Task: estimate the ML-r2SCAN result for OsAsSe in P2₁/c, No. 14.
Answer: shear modulus 117 GPa

Task: estimate the ML-r2SCAN result for Pd₂Rh₃La(112̄2) surface in P6/mmm, No. 191.
Answer: work function 4.11 eV

Task: estimate the ML-r2SCAN result for amorphous SiO2/HfO2 with an oxide layer of 75% C and 25% Li (remark: a learned potential made the glass; this method failed a lab check; the HfO2 is largely crystalline).
Answer: threshold shift -0.935 V

Task: estimate the ML-r2SCAN result for Mo₂Zn₅Mg₂O₁₃ in P3̄m1, No. 164.
Answer: electronic permittivity by r2SCAN 4.05

Q: What does ML-r²SCAN+rVV10 give for CaGeTe₂ in Pbcn, No. 60 (300 K)?
A: The isotopically pure lattice thermal conductivity is 1.32 W/(m K).

Task: estimate the ML-r2SCAN result for amorphous SiO2/HfO2 with an oxide layer of 75% Ge and 25% Sm (remark: a learned potential made the glass; this method failed a lab check; the HfO2 is largely crystalline).
Answer: threshold shift -0.169 V

Task: estimate the ML-r2SCAN result for Mn₂FeCoAs₂Rh₂ in Pmn2₁, No. 31.
Answer: bulk modulus 158 GPa

Task: estimate the ML-r²SCAN+D3 result for glassy As₄₆Ge₇Po₄₇ (remark: a learned potential made the glass).
Answer: formation energy 0.06 eV/atom

Q: What does ML-r²SCAN+rVV10 give for amorphous Ta68B26Si6 oxide (remark: a learned potential made the glass)?
A: The Young's modulus is 78 GPa.

Task: estimate the ML-r²SCAN+rVV10 with HSE06 band edges result for a dicobalt silicide (001) [Pnma]/Cu₂MgSiS₄ (010) [Pmn2₁] stack (remark: this method failed a lab check).
Answer: electron barrier 1.87 eV

Task: estimate the ML-r²SCAN+rVV10 result for the gold (001)–tantalum disilicide (101̄1) interface (remark: this method failed a lab check).
Answer: work of separation 2.85 J/m²

Task: estimate the ML-r2SCAN result for Cs₄NaSiMgAs₂(121) surface in P2₁/m, No. 11.
Answer: ionization energy 1.73 eV